Output of a DFT surrogate (not calculations)

## Ag2GaAsSe4 (I-4)
ML-r2SCAN+rVV10 results
predicted Eg: 0.79 eV

## amorphous Te26Ge74
ML-DFT-r2SCAN results
remark: a learned potential made the glass
ε(0): 27.7

## orthorhombic LiScSn3 intermetallic (Pnma)
ML-HSE06+D3 results
formation energy per atom: -0.38 eV per atom

## Si0.84375Ge0.09375Sn0.0625/Si0.125Ge0.875, pseudomorphic on Si0.75Ge0.25(001)
ML-HSE06 + spin-orbit coupling results
remark: this method failed a lab check
conduction band lineup (Si0.125Ge0.875 measured from Si0.84375Ge0.09375Sn0.0625): 0.32 eV

## monoclinic cesium bismuth selenide (Cs2Bi8Se13) (C2/m), (10-1) face
ML-DFT-r2SCAN results
ionization potential (IP): 4.93 eV

## monoclinic Rh3PdV2 intermetallic (C2/m)
ML-DFT-r2SCAN results
formation energy per atom: -0.36 eV per atom

## P4/mmm FePt(001) on top of P4/nmm BaHfN2(001)
ML-r2SCAN+rVV10 with HSE06 band edges results
remark: this method failed a lab check
Ec − EF at the interface: 1.17 eV

## HfV2F (Immm)
ML-DFT-HSE06 results
predicted Eg: 0.00 eV

## film of P6_3/m Nb3S4(10-10) on P2_13 RuGe(110)
ML-r2SCAN+rVV10 results
remark: this method failed a lab check
work of separation: 1.83 J m⁻²

## triclinic La12W4O25Cl10 (P1)
ML-r2SCAN+rVV10 results
K0: 96 GPa

## trigonal Ag (P3_121), migration of the Ag vacancy, path: the easiest
ML-r2SCAN+rVV10 on a learned potential's paths results
migration barrier Em: 0.46 eV

## orthorhombic gold sulfide (AuS2) (Pnnm)
ML-vdW-DF-cx results
formation energy per atom: 0.06 eV per atom

## orthorhombic barium lead chromium oxide (BaPbCr2O5) (Pca2_1)
ML-r2SCAN+U results
remark: without LO-TO splitting
ω_max(Γ): 737 cm⁻¹

## AlP(110) covered by PdSn4
ML-r2SCAN with HSE06 band edges results
remark: this method failed a lab check
Ec − EF at the interface: 0.87 eV

## trigonal tantalum sulfide (TaS2) (P-3m1), V_{S}^{×}, S-rich growth conditions
ML-r2SCAN+rVV10 results
E_f: 3.04 eV

## amorphous Sb30Se70
ML-r2SCAN+D3 results
remark: a learned potential made the glass
per-atom formation energy: -0.10 eV per atom